## ordered CsMg₀.₅Cd₀.₅P (#14)
ML-r2SCAN and r2SCAN+rVV10 results
static dielectric constant: 13.0

## Ca₂NiF₆ (#136)
ML-r2SCAN+U and HSE06 results
static dielectric constant: 5.83

## BaHfSiO6 (P312)
ML-DFT (r2SCAN) results
static dielectric constant: 13.5

## Y₃ScS₆ (#11)
ML-r2SCAN and r2SCAN+rVV10 results
static dielectric constant: 16.3

## SnMo₂O₅(SeO₃)₂ (#36)
ML-DFT (r2SCAN) results
static dielectric constant: 16.2

## ordered Si₁.₅Ge₀.₅BAs (#122)
ML-DFT (r2SCAN) results
static dielectric constant: 12.2

## SrCa2GeS4 (Pm)
ML-DFT (r2SCAN) results
static dielectric constant: 17.1

## CsKTe₉Mo₃Se₉ (#4)
ML-DFT (r2SCAN) results
static dielectric constant: 11.5